Q: What does ML-DFT (r2SCAN) give for F5GaRb2 (space group C2/m)?
A: The estimated VBM–CBM gap is 6.84 eV.

Task: estimate the ML-r2SCAN+rVV10 with HSE06 band edges result for Cu2ZnGeS4(110) on cubic CdS(100), fit 2.
Answer: valence band offset (Cu2ZnGeS4 relative to CdS) 0.66 eV

Q: What does ML-r2SCAN+rVV10 give for S8Se3Ti (space group R-3m) (evaluated at temperature T = 300 K)?
A: The kL (no isotope scattering) is 3.5 W/(m·K).

Q: What does ML-r2SCAN+rVV10 with HSE06 band edges give for Co2FeAl(100) on top of Ba2TiO4(001), fit 2 (remark: this method failed a lab check)?
A: The Ec − EF at the interface is 2.28 eV.

Q: What does ML-r2SCAN+rVV10 with HSE06 band edges give for a nickel vacancy (V_Ni) in In2NiSe4 (space group Fdd2) (under the most favorable growth conditions for the defect) (remark: further charges may be stable)?
A: The defect formation enthalpy with the Fermi energy at midgap is 0.83 eV.

Task: estimate the ML-r2SCAN, averaged at 300 K, over all directions result for Sr2CaH4F2 (space group I4/mmm).
Answer: average hole effective mass 0.59 m_0

Task: estimate the ML-HSE06 + spin-orbit coupling result for the Al0.0625Ga0.9375As0.125Sb0.875/MgSe1−xTex (x = 0.1875) heterojunction (substrate: GaSb(001)) (remark: this method failed a lab check).
Answer: valence band offset (Al0.0625Ga0.9375As0.125Sb0.875 relative to MgSe0.8125Te0.1875) 1.93 eV

Task: estimate the ML-BEEF-vdW, on RPBE's structures result for the (10-11) facet of Mg4Y3 (space group P6_3/m).
Answer: E_ads of CO (BEEF-vdW) -2.57 eV

Task: estimate the ML-r2SCAN+rVV10 with HSE06 band edges result for the RuAl(110)–monolayer ZrSe2 interface (remark: this method failed a lab check).
Answer: Ec − EF at the interface 0.36 eV

Task: estimate the ML-r2SCAN with HSE06 band edges result for HfGa3 deposited on SiGe(001) (remark: this method failed a lab check).
Answer: Ec − EF at the interface 0.54 eV

Q: What does ML-DFT (r2SCAN) give for the (110) facet of Hf2ScV (space group Fm-3m)?
A: The surface energy σ is 1.65 J m⁻².

Task: estimate the ML-hybrid DFT (HSE06) result for a nitrogen vacancy (V_N) in Ca2N6Si2Sr3 (space group C2/c) (remark: further charges may be stable).
Answer: (+/0) defect level above the top of the valence band 2.65 eV

Task: estimate the ML-r2SCAN+rVV10 result for Al3CdSb5 (space group P2_1).
Answer: electron band mass 0.38 m_0

Q: What does ML-DFT (r2SCAN) give for Lu2Pd4Pt2Yb (space group P-3m1)?
A: The estimated VBM–CBM gap is 0.00 eV.

Q: What does ML-r2SCAN+rVV10 give for AgS4TaTl2 (space group P2_1/c)?
A: The estimated VBM–CBM gap is 2.23 eV.

Q: What does ML-DFT (r2SCAN) give for Ba2GaNi4Si (space group P3_121)?
A: The Drude plasma energy ħΩ_p is 2.81 eV.

Q: What does ML-DFT (r2SCAN) give for AgInMgSe3 (space group Cmcm)?
A: The electronic part of the relative permittivity at the r²SCAN level is 9.2.

Task: estimate the ML-DFT (r2SCAN) result for CHf3Nb2O10Rb2 (space group P-1) (evaluated at temperature T = 300 K).
Answer: kL (no isotope scattering) 2.81 W/(m·K)

Task: estimate the ML-DFT (r2SCAN) result for MgSbScTe (space group P4/mmm).
Answer: estimated VBM–CBM gap 0.00 eV

Task: estimate the ML-r2SCAN+U result for cadmium chromate (CdCrO4) (space group Cmcm).
Answer: estimated VBM–CBM gap 2.53 eV

Q: What does ML-DFT (r2SCAN) give for silicon aluminum lanthanum oxynitride glass (Al/(Si+Al+La) = 0.24, La/(Si+Al+La) = 0.22, N/(N+O) = 0.34) (remark: a learned potential made the glass)?
A: The formation energy per atom is -2.48 eV/atom.

Q: What does ML-HSE06 + spin-orbit coupling give for the InxGa1−xSb (x = 0.5)/In0.625Al0.375As0.8125P0.1875 heterojunction (substrate: In0.375Al0.625Sb(001)) (remark: this method failed a lab check)?
A: The valence band offset (In0.5Ga0.5Sb relative to In0.625Al0.375As0.8125P0.1875) is 0.50 eV.

Task: estimate the ML-DFT (r2SCAN) result for the (001) facet of HfMg5Pd4 (space group P4/mmm).
Answer: E_ads(C) from r2SCAN 2.65 eV

Task: estimate the ML-DFT (r2SCAN) result for Ag3Ga2Zn6 (space group C2/m).
Answer: shear modulus 24.1 GPa

Task: estimate the ML-DFT (r2SCAN) result for the As_Nb + Nb_As antisite pair in niobium arsenide (NbAs) (space group Cmcm) (charge: 0).
Answer: energy required to interchange two atoms on nearby lattice sites 6.20 eV

Task: estimate the ML-DFT (r2SCAN) result for ClCrCsK4O9 (space group C2/c).
Answer: estimated VBM–CBM gap 2.12 eV

Task: estimate the ML-r2SCAN+rVV10 with HSE06 band edges result for Ir(111) on MgGa2O4(001).
Answer: Ec − EF at the interface 2.08 eV

Q: What does ML-r2SCAN on a learned potential's paths give for Cu migration by the interstitial mechanism in LiHfCu4 (space group F-43m) (path: the easiest)?
A: The diffusion energy barrier is 0.12 eV.

Q: What does ML-r2SCAN+rVV10 give for Ge2La6N3Te (space group C2/m)?
A: The Drude plasma energy ħΩ_p is 1.98 eV.

Task: estimate the ML-HSE06 + spin-orbit coupling result for Hg0.3125Zn0.625Cd0.0625S0.625Se0.375/AlAs0.25P0.75 on ZnSe(001) (remark: this method failed a lab check).
Answer: valence band offset (Hg0.3125Zn0.625Cd0.0625S0.625Se0.375 relative to AlAs0.25P0.75) -0.22 eV

Task: estimate the ML-r2SCAN+rVV10 result for the NbN(100)–monolayer SnSe interface.
Answer: unrelaxed work of adhesion 1.52 J m⁻²

Q: What does ML-DFT (r2SCAN) give for amorphous Si54Li32Al14 oxide (remark: a learned potential made the glass)?
A: The total dielectric constant (electronic + ionic) is 5.67.